Neural-network predictions (not simulated directly)

| formula | space group | theory | plasmonic quality −ε1/ε2 at 633 nm |
|---|---|---|---|
| ZrCu16Si4Ag2 | I4/mmm | ML-DFT (r2SCAN) | 0.43 |
| monoclinic Y6STe5 | C2/m | ML-r²SCAN+rVV10 | 0.23 |
| La2Cu5Al5 | Pmmm | ML-DFT (r2SCAN) | 0.06 |
| tetragonal Au2Si2Ti | I4/mmm | ML-DFT (r2SCAN) | 0.06 |
| tetragonal intermetallic Tm9Hf2Zr9Ga4 | P4/mmm | ML-DFT (r2SCAN) | 0.24 |
| tetragonal Pt6SeZn | I4/mmm | ML-DFT (r2SCAN) | 0.21 |
| rhombohedral Te3Pd2Pt4Se9 | R3m | ML-r²SCAN+rVV10 | 0.01 |
| rhombohedral intermetallic SnBi2Pd3Au6 | R-3m | ML-DFT (r2SCAN) | 0.45 |
| Dy4Zn13CrCu3 | Im-3m | ML-DFT (r2SCAN) | 0.40 |
| Pd5InP | P4/mmm | ML-DFT (r2SCAN) | 0.23 |
| YbAu2Sn | Fm-3m | ML-DFT (r2SCAN) | 1.26 |
| CaAu2LaMg | R3m | ML-DFT (r2SCAN) | 0.80 |
| monoclinic intermetallic Pd8Au2Sn | C2/m | ML-DFT (r2SCAN) | 0.54 |
| rhombohedral Ca2Ni6GeB | R-3m | ML-DFT (r2SCAN) | 0.39 |
| orthorhombic intermetallic Mg7Ga5In | Imm2 | ML-DFT (r2SCAN) | 1.73 |
| Sr3Nb4V2Ag4C3 | C2/m | ML-DFT (r2SCAN) | 0.12 |
| AlAu4Ag4 | I4/mmm | ML-DFT (r2SCAN) | 2.96 |
| tetragonal intermetallic In3NiRh2 | P4/mmm | ML-DFT (r2SCAN) | 0.11 |
| MoCuRh | Imm2 | ML-DFT (r2SCAN) | 0.02 |
| monoclinic intermetallic TaMg2 | C2/m | ML-DFT (r2SCAN) | 0.13 |
| tetragonal intermetallic La2CuSn | P4/mmm | ML-DFT (r2SCAN) | 0.04 |
| cubic intermetallic ZrFeRhGa | F-43m | ML-DFT (r2SCAN) | 0.01 |
| cubic ThTi7N8 (thorium titanium nitride) | Fm-3m | ML-DFT (r2SCAN) | 2.39 |
| orthorhombic intermetallic Cu3Au2Al | Ibam | ML-DFT (r2SCAN) | 1.60 |
| La2Al8CuIr | Pmma | ML-DFT (r2SCAN) | 0.03 |
| monoclinic intermetallic Er3IrCu3 | C2/m | ML-DFT (r2SCAN) | 0.21 |
| tetragonal Ba3Sr3Cd4O14 (barium strontium cadmium oxide) | P4/mmm | ML-DFT (r2SCAN) | 0.20 |
| monoclinic Sr2Ir4InGe3 (strontium iridium indium germanide) | C2/m | ML-DFT (r2SCAN) | 0.16 |
| monoclinic intermetallic Hf2ZrTaCo4 | P2/m | ML-DFT (r2SCAN) | 0.00 |
| monoclinic intermetallic Cd5GaCoAg | C2/c | ML-DFT (r2SCAN) | 0.32 |
| Al3V3AsAu | Pm-3 | ML-DFT (r2SCAN) | 0.02 |
| tetragonal intermetallic YAu8Al4 | I4/mmm | ML-DFT (r2SCAN) | 0.77 |